Surrogate-model predictions for materials that may not exist (not simulated directly):

With ML-r2SCAN+rVV10, we obtain for CaGeS$_{2}$ (Pmc2$_{1}$, no. 26) a predicted VBM–CBM gap of 0.73 eV.